Surrogate-model predictions

Compound & Theory & Remark & Work of separation [J/m2] \\
\hline
cubic NiO(100) deposited on cubic RuSe₂(100) & estimated r2SCAN+rVV10 & - & 0.89 \\
hexagonal Sc₅Ge₃(101̄1) deposited on cubic V(110) & estimated r2SCAN+rVV10 & - & 3.06 \\
Ba(110)/YF₃(001) stack & estimated r2SCAN+rVV10 & this method failed a lab check: a work of adhesion's change between two substrates & 0.84 \\
Al(111)/polar orthorhombic hafnia-type HfO₂(210) stack & estimated r2SCAN+rVV10 & this method failed a lab check: a work of adhesion's change between two substrates & 1.27 \\
Li(110)/rock salt-type TaN(110) stack & estimated r2SCAN+rVV10 & this method has passed no lab check, and failed one on pairs that react & 2.53 \\
Ni(001)/W₂C(111) stack & estimated r2SCAN+rVV10 & this method has passed no lab check, and failed one on pairs that react & 4.24 \\
tetragonal Nb₅Te₄(100) deposited on tetragonal NbGa₃(101) & estimated r2SCAN+rVV10 & - & 1.08 \\
cubic Au(110) deposited on hexagonal TiB₂(0001) & estimated r2SCAN+rVV10 & - & 4.4 \\
P63/mmc Mg(0001) on P21/c Pd7Se2(10-1) & estimated r2SCAN+rVV10 & - & 2.77 \\
cubic Au(111) deposited on orthorhombic Ni₂Ge(101) & estimated r2SCAN+rVV10 & - & 2.39 \\
P63/mmc NiSb(0001) on Im-3m W(110) & estimated r2SCAN+rVV10 & - & 4.25 \\
cubic PrPt₂(110) deposited on cubic ZrW₂(100) & estimated r2SCAN+rVV10 & - & 4.43 \\
cubic ThGe(100) deposited on cubic ZrRh₃(100) & estimated r2SCAN+rVV10 & - & 3.93 \\
cubic BaMoO₃(100) deposited on cubic TiN(100) & estimated r2SCAN+rVV10 & - & 1.89 \\
hexagonal Hf₅Si₃(0001) deposited on cubic Li₂S(111) & estimated r2SCAN+rVV10 & this method failed a lab check: work of separation & 1.32 \\
cubic TiW(111) [bcc (111)] deposited on trigonal CaMg₂Sb₂(0001) & estimated r2SCAN+rVV10 & this method failed a lab check: work of separation & 2.55 \\
tetragonal MgGeAs₂(110) deposited on trigonal SnSe₂(0001) & estimated r2SCAN+rVV10 & - & 0.23 \\
Fm-3m Al(111) on P63/mmc K3P(0001) & estimated r2SCAN+rVV10 & this method failed a lab check: work of separation & 0.43 \\
Fm-3m Co(110) on Fm-3m ZrN(100) & estimated r2SCAN+rVV10 & - & 2.68 \\
tetragonal BaNb₄O₆(001) deposited on TaN(101̄1) (P6̄2m) & estimated r2SCAN+rVV10 & - & 1.89 \\
hexagonal MnBi(101̄0) deposited on tetragonal CuInSe₂(101) & estimated r2SCAN+rVV10 & this method failed a lab check: work of separation & 0.91 \\
trigonal Ta₂N(0001) deposited on cubic LaCd(111) & estimated r2SCAN+rVV10 & - & 2.81 \\
Cmcm CaAg(001) on R-3m SnSb2Te4(0001) & estimated r2SCAN+rVV10 & this method failed a lab check: work of separation & 1.56 \\
P4/mmm MnPd(001) on Pm-3m VTc(100) & estimated r2SCAN+rVV10 & - & 4.78 \\
Sr(111)/TaN-terminated ε-TaN-type TaN(0001) stack & estimated r2SCAN+rVV10 & this method has passed no lab check, and failed one on pairs that react & 2.84 \\
TiSi₂(010) (Cmcm) deposited on orthorhombic Sr₂Si(100) & estimated r2SCAN+rVV10 & this method failed a lab check: work of separation & 1.55 \\
hexagonal WN(101̄0) deposited on tetragonal In(001) & estimated r2SCAN+rVV10 & - & 1.13 \\
Pm-3m LaMg(110) on Fm-3m Ba2MgWO6(100) & estimated r2SCAN+rVV10 & this method failed a lab check: work of separation & 1.68 \\
Ni(111)/Li₂O(111) stack & estimated r2SCAN+rVV10 & this method failed a lab check: a work of adhesion's change between two substrates & 0.73 \\
Pm-3m HfRu(110) on F-43m InSb(110) & estimated r2SCAN+rVV10 & this method failed a lab check: work of separation & 2.12 \\
Cmcm SrSn(010) on P4/mmm PdHg(101) & estimated r2SCAN+rVV10 & - & 1.32 \\
cubic CdS(110) deposited on tetragonal Ba₂CaWO₆(112) & estimated r2SCAN+rVV10 & - & 0.78 \\